Values estimated by a neural network for known or invented materials (not calculations)

Calculations on KSrAlP2 in P2/m with ML-r2SCAN meta-GGA yield a shear elastic modulus of 22.8 GPa.

Calculations on Ga on Ge's site in Be2Ge2As3P in C2 with ML-r2SCAN with HSE06 band edges (remark: further charges may be stable) yield a (0/1-) defect level above the top of the valence band of 0.02 eV.

With ML-r2SCAN+U, we obtain for Ba2DyCu3O6 in P4/mmm a bulk modulus B of 109 GPa.

With ML-r2SCAN meta-GGA, we obtain for the (10-10) surface of silicon monoselenide in P63/mmc an E_ads(S) from r2SCAN of -0.33 eV.

With ML-r2SCAN meta-GGA, we obtain for Sr3Cu4Ag2 in C2/m a ρ(300 K) of 10.9 μΩ·cm.

Calculations on MnGe3Ir2O2 in I4/mmm with ML-r2SCAN meta-GGA yield an estimated E_gap of 0.00 eV.

Calculations on amorphous Si29Ga22Ge16Te33 with ML-r2SCAN+rVV10 (remark: a learned potential made the glass) yield a formation energy relative to the pure elements of 0.01 eV/atom.

With ML-HSE06 hybrid DFT, we obtain for LiLu2AgO4 in P4/mmm an estimated E_gap of 3.13 eV.

Calculations on CsAgZrSe2S in P21/m with ML-r2SCAN meta-GGA yield an electronic contribution to the dielectric constant from r2SCAN of 6.91.

Calculations on a dilute Ta solute in Pd in Fm-3m with ML-r2SCAN meta-GGA yield an enthalpy of solution from the pure element of -2.93 eV.

With ML-RPBE, we obtain for the (10-10) surface of GaGeAsSe in P63mc a DFT-RPBE adsorption energy E_ads of H of 0.05 eV.

With ML-DD-RSH-CAM, we obtain for the Ag vacancy in AgIn3P2S2 in P-4m2 (remark: further charges may be stable) a (0/1-) defect level above the top of the valence band of 0.07 eV.

Calculations on CsRuS2 in C2/m with ML-r2SCAN+rVV10 yield a static εr of 10.4.

With ML-r2SCAN+rVV10, we obtain for the Ga_Al + Al_Ga antisite pair in ordered Al0.2Ga0.8Sb in R3m (charge: 0) a close anti-site pair energy of -0.10 eV.

With ML-r2SCAN meta-GGA, we obtain for La3PS2 in C2/m a heat of formation of -2.28 eV/atom.

Calculations on PtTi9O20 in P21212 with ML-r2SCAN meta-GGA yield a static εr of 69.

With ML-r2SCAN meta-GGA, we obtain for Nb3Al2C2 in R-3m a bulk modulus B of 180 GPa.

Calculations on Bi3Si2O7Cl3 in P21 with ML-r2SCAN meta-GGA (remark: without LO-TO splitting) yield a highest-frequency Γ mode without LO–TO splitting of 1022 cm⁻¹.

Calculations on ScCu3Te6Pd4Se2 in R3m with ML-r2SCAN meta-GGA yield a ρ(300 K) of 85 μΩ·cm.

With an ML model of a learned potential, we obtain for amorphous As43S57 a volumetric mass density of 3.04 g/cm³.

Calculations on an Al-on-Te antisite defect in silver aluminium telluride in I-42d (under the most favorable growth conditions for the defect) with ML-r2SCAN+rVV10 with HSE06 band edges (remark: further charges may be stable) yield an E_form (EF at midgap) of 3.16 eV.

With ML-r2SCAN meta-GGA, we obtain for Li2PtZn2 in I41/amd a shear elastic modulus of 28.4 GPa.

With ML-r2SCAN meta-GGA, we obtain for B and Ta on each other's sites in TaB2 in P6/mmm (charge: 0) a close anti-site pair energy of 8.60 eV.

Calculations on AlN (10-10) (P63mc) deposited on BaZnF4 (110) (Cmc21) with ML-r2SCAN+rVV10 (remark: this method failed a lab check) yield a work of separation (WoS) of 2.03 J/m2.